Estimated by a model fitted to DFT

{"formula": "film of NaCl-type LaBi(100) on cubic AgSbF6(100)", "xc": "ML-estimated r2SCAN+rVV10", "remark": "this method failed a lab check: work of separation", "work of separation [J/m²]": 1.22}
{"formula": "film of β-Co(100) on cubic ThO2(110)", "xc": "ML-estimated r2SCAN+rVV10", "remark": "this method failed a lab check: work of separation", "work of separation [J/m²]": 0.87}
{"formula": "film of cubic HfC(100) on cubic Ca3SnO(110)", "xc": "ML-estimated r2SCAN+rVV10", "remark": "this method failed a lab check: work of separation", "work of separation [J/m²]": 0.92}
{"formula": "Fm-3m Th(110) on Pm-3m SrMg(100)", "xc": "ML-estimated r2SCAN+rVV10", "work of separation [J/m²]": 1.57}
{"formula": "film of tetragonal Cu2ZnGeSe4(001) on rhombohedral AlF3(01-12)", "xc": "ML-estimated r2SCAN+rVV10", "work of separation [J/m²]": 0.21}
{"formula": "film of hexagonal Hf(0001) on face-centered cubic Ag(111)", "xc": "ML-estimated r2SCAN+rVV10", "work of separation [J/m²]": 2.97}
{"formula": "film of cubic ZrMo2(110) on orthorhombic CoB(001)", "xc": "ML-estimated r2SCAN+rVV10", "work of separation [J/m²]": 4.81}
{"formula": "film of trigonal CaMg2As2(0001) on anti-K2NiF4-type Ca4P2O(001)", "xc": "ML-estimated r2SCAN+rVV10", "work of separation [J/m²]": 0.9}
{"formula": "film of cubic FeSi(110) on hexagonal LiO(11-20)", "xc": "ML-estimated r2SCAN+rVV10", "work of separation [J/m²]": 3.25}
{"formula": "P-6m2 MoP(0001) on Fm-3m K2PdCl6(111)", "xc": "ML-estimated r2SCAN+rVV10", "remark": "this method failed a lab check: work of separation", "work of separation [J/m²]": 2.35}
{"formula": "film of fcc Cu(100) on pyrochlore Bi2Ru2O7(110)", "xc": "ML-estimated r2SCAN+rVV10", "work of separation [J/m²]": 1.96}
{"formula": "film of rhombohedral InF3(01-12) on tetragonal AlGaAs2(100) [zincblende (110)]", "xc": "ML-estimated r2SCAN+rVV10", "work of separation [J/m²]": 1.36}
{"formula": "film of cubic MgPd(111) on cubic SrTl(110)", "xc": "ML-estimated r2SCAN+rVV10", "work of separation [J/m²]": 2.06}
{"formula": "film of hexagonal V2AlC(0001) on monoclinic Zn2V2O7(110)", "xc": "ML-estimated r2SCAN+rVV10", "remark": "this method failed a lab check: work of separation", "work of separation [J/m²]": 3.29}
{"formula": "film of cubic YB12(111) on β-Co(111)", "xc": "ML-estimated r2SCAN+rVV10", "work of separation [J/m²]": 5.53}
{"formula": "Fm-3m Pd(110) on I4/mcm BaTe2(101)", "xc": "ML-estimated r2SCAN+rVV10", "remark": "this method failed a lab check: work of separation", "work of separation [J/m²]": 2.36}
{"formula": "Fm-3m ZrB12(100) on P-3m1 BaMg2As2(0001)", "xc": "ML-estimated r2SCAN+rVV10", "remark": "this method failed a lab check: work of separation", "work of separation [J/m²]": 1.76}
{"formula": "film of trigonal Ti2O(10-10) on cubic Mo3Si(100)", "xc": "ML-estimated r2SCAN+rVV10", "work of separation [J/m²]": 5.42}
{"formula": "I-42d CdSnAs2(110) on F-43m TiNiSn(110)", "xc": "ML-estimated r2SCAN+rVV10", "work of separation [J/m²]": 2.43}
{"formula": "film of tetragonal CuInSe2(101) on tetragonal CuAlSe2(101)", "xc": "ML-estimated r2SCAN+rVV10", "work of separation [J/m²]": 0.94}
{"formula": "film of tetragonal SrS2(112) on tetragonal Sm2O2Te(103)", "xc": "ML-estimated r2SCAN+rVV10", "work of separation [J/m²]": 0.87}
{"formula": "P4/mbm Mo3B2(201) on P21/m Ir4Si5(001)", "xc": "ML-estimated r2SCAN+rVV10", "work of separation [J/m²]": 3.62}
{"formula": "film of antifluorite Ir2P(110) on B2 PrCd(111)", "xc": "ML-estimated r2SCAN+rVV10", "work of separation [J/m²]": 3.38}
{"formula": "Cr(110) on a BaO-terminated cubic perovskite-type BaTiO3(001) substrate", "xc": "ML-estimated r2SCAN+rVV10", "remark": "this method failed a lab check: a work of adhesion's change between two substrates", "work of separation [J/m²]": 0.88}
{"formula": "film of NaCl-type HoS(100) on cubic BaO(100)", "xc": "ML-estimated r2SCAN+rVV10", "remark": "this method failed a lab check: work of separation", "work of separation [J/m²]": 1.43}
{"formula": "Cmcm HfTe5(010) on R-3m MgAl2Se4(0001)", "xc": "ML-estimated r2SCAN+rVV10", "remark": "this method failed a lab check: work of separation", "work of separation [J/m²]": 0.2}
{"formula": "film of face-centered cubic Ag(100) on cubic FeCo(110)", "xc": "ML-estimated r2SCAN+rVV10", "work of separation [J/m²]": 2.75}
{"formula": "Im-3m Nb(110) on P-4m2 InGaAs2(100) [zincblende (110)]", "xc": "ML-estimated r2SCAN+rVV10", "remark": "this method failed a lab check: work of separation", "work of separation [J/m²]": 2.59}
{"formula": "P4/mmm MnPt(110) on P42/mnm Ti2N(110)", "xc": "ML-estimated r2SCAN+rVV10", "work of separation [J/m²]": 4.09}
{"formula": "R-3c NaNO3(10-14) on I4/mmm Ba4Sb2O(001)", "xc": "ML-estimated r2SCAN+rVV10", "work of separation [J/m²]": 0.48}
{"formula": "Hf(0001) on Mo5Si3(101) (W5Si3 structure)", "xc": "ML-estimated r2SCAN+rVV10", "remark": "this method has passed no lab check, and failed one on pairs that react", "work of separation [J/m²]": 4.48}
{"formula": "Fm-3m Pt(110) on Pnma SnS(100)", "xc": "ML-estimated r2SCAN+rVV10", "remark": "this method failed a lab check: work of separation", "work of separation [J/m²]": 2.28}